A fitted model's guesses for known or invented materials (not first-principles results).

According to ML-r2SCAN, Rh2HfGe [Cmcm] has a free-carrier plasma frequency of 3.76 eV.